# Surrogate-model predictions for known or invented materials (not calculations)

Calculations on Ge1 O6 Se2 (space group Pa-3) with ML-DFT-r2SCAN yield a static dielectric constant of 7.3.